Estimated by a model fitted to DFT

## beta-gallium sesquioxide, Al–Nb defect pair (Al_Ga–Nb_Ga)
ML-HSE06 results
remark: shallow levels aren't counted
trap level E_t − E_v (2+/+): 2.8 eV